Estimates from a network trained on simulations for known or invented materials.

Within ML-r2SCAN+U+rVV10, CrGeF<sub>7</sub> [Imma] is found to have a formation enthalpy of -2.75 eV atom⁻¹.
Within ML-r2SCAN+rVV10, Mg<sub>3</sub>O<sub>2</sub>Se [Pmm2] is found to have an estimated VBM–CBM gap of 2.34 eV.
Within ML-r2SCAN with hybrid band edges, Si<sub>2</sub>Tb<sub>2</sub>O<sub>7</sub> deposited on 4H-SiC (remark: a learned potential made the glass; this method failed a lab check; 4f levels left out) is found to have a conduction-edge offset (insulator relative to the semiconductor) of 1.59 eV.
Within ML-r2SCAN and r2SCAN+rVV10, potassium chloride (KCl<sub>2</sub>) [I4<sub>1</sub>/a] is found to have a low-frequency dielectric constant of 7.0.
Within ML-r2SCAN+rVV10, a-Sc-Al-B-O (cation ratio Sc:Al:B = 43:42:15) (remark: a learned potential made the glass) is found to have a mass per unit volume of 3.29 g/cc.
A (10-11) slab of niobium gold germanide (Nb<sub>5</sub>AuGe<sub>3</sub>) [P6<sub>3</sub>/mcm] was studied in ML-r2SCAN, where its surface energy equals 1.96 J/m2.
Within ML-r2SCAN, the Ta<sub>3</sub>Zr–HfO<sub>2</sub> interface, with 4.5 interfacial O atoms per nm² (remark: a learned potential made the glass) is found to have an unrelaxed W<sub>ad</sub> of 3.38 J/m2.
Within ML-r2SCAN+rVV10, Rb2Tl2Hf5O12 [P-3] is found to have a hole effective mass of 1.87 m₀.
Within ML-r2SCAN+rVV10, AlF<sub>3</sub>(10−10) covered by Sn(100) (remark: this method failed a lab check) is found to have an ideal work of separation of 0.19 J/m2.
Within ML-r2SCAN, rubidium mercury germanide (Rb<sub>2</sub>HgGe) [Cmcm] is found to have a shear modulus G of 7.5 GPa.
A (100) slab of magnesium gallium antimonide (Mg<sub>14</sub>GaSb) [Amm2] was studied in an ML model of the study of adsorption in HSE06+D4 (starting from r2SCAN's structures), where its adsorption energy of sulfur from HSE06 with the D4 dispersion correction equals -2.18 eV.
Ti<sub>3</sub>Cu<sub>2</sub>Zn<sub>9</sub> intermetallic [Immm] was studied in ML-r2SCAN, where its formation enthalpy equals -0.17 eV atom⁻¹.